Output of a DFT surrogate for real and hypothetical materials (not simulated directly)

When RbPbIO6 (No. 182) is calculated with ML-r2SCAN, the me* is 0.6 m0. When ZrFeTeO6 (No. 163) is calculated with ML-r2SCAN+U, the me* is 0.7 m0. When CaSi6Ge9O31 (No. 1) is calculated with ML-r2SCAN, the me* is 0.5 m0. When CsRb7Hf4Br24 (No. 2) is calculated with ML-r2SCAN+rVV10, the me* is 4 m0. When Ac4CdSi5S17 (No. 2) is calculated with ML-r2SCAN, the me* is 1.8 m0. We ran ML-r2SCAN+rVV10 on CuHgTeBr (Pna21) and found that its me* is 0.25 m0. When Sr2Sc2S5 (C2/m) is calculated with ML-r2SCAN, the me* is 0.8 m0. We ran ML-r2SCAN on RbGeRhSe3 (No. 11) and found that its me* is 0.5 m0. We ran ML-r2SCAN+rVV10 on PrRhTe (No. 216) and found that its me* is 0.23 m0. We ran ML-r2SCAN on Ca3Y4O9 (No. 146) and found that its me* is 0.6 m0. When Ta6Mn4Al2V3O18 (No. 70) is calculated with ML-r2SCAN+U, the me* is 1.2 m0. When S8H20N14Ni (No. 2) is calculated with ML-r2SCAN+rVV10, the me* is 6 m0. When BiMnMoO6 (No. 1) is calculated with ML-r2SCAN+U, the me* is 2.4 m0. We ran ML-r2SCAN+rVV10 on TmLiTe2 (No. 113) and found that its me* is 0.5 m0. When ZnZrGe2O7 (P21212) is calculated with ML-r2SCAN, the me* is 0.4 m0. When RbAg2SbS4 (No. 154) is calculated with ML-r2SCAN, the me* is 0.3 m0. When C12H6N2O2Mo2 (No. 14) is calculated with ML-r2SCAN+rVV10, the me* is 4 m0. When Na3SeBr4Cl3 (No. 156) is calculated with ML-r2SCAN+rVV10, the me* is 0.8 m0. When ScGaS3 (P3c1) is calculated with ML-r2SCAN+rVV10, the me* is 0.8 m0. When N16H8F6Si2 (P21/c) is calculated with ML-r2SCAN+rVV10, the me* is 9 m0. We ran ML-r2SCAN+rVV10 on RbAgBr2 (No. 140) and found that its me* is 0.3 m0. We ran ML-r2SCAN+rVV10 on ScH2Br3 (No. 194) and found that its me* is 1.9 m0. We ran ML-r2SCAN on TlAl5S7 (P21/m) and found that its me* is 0.8 m0. When Tl(SO4)C (No. 15) is calculated with ML-r2SCAN+U, the me* is 4 m0. We ran ML-r2SCAN+rVV10 on C16H10O6 (No. 14) and found that its me* is 4 m0. We ran ML-r2SCAN+rVV10 on C16H11AgF2N3O2P (P-1) and found that its me* is 6 m0. We ran ML-r2SCAN+rVV10 on TlTeUS3 (No. 63) and found that its me* is 5 m0. We ran ML-r2SCAN+rVV10 on CsCuUSe3 (No. 63) and found that its me* is 3 m0. When Li5Ca3Np2TcO14 (No. 167) is calculated with ML-r2SCAN, the me* is 6 m0. When Cs3RbSb4H4 (P-1) is calculated with ML-r2SCAN+rVV10, the me* is 0.5 m0. When TlSr2CoO5 (No. 36) is calculated with ML-r2SCAN+U, the me* is 0.6 m0. When Cs3KF4 (No. 31) is calculated with ML-r2SCAN, the me* is 0.5 m0.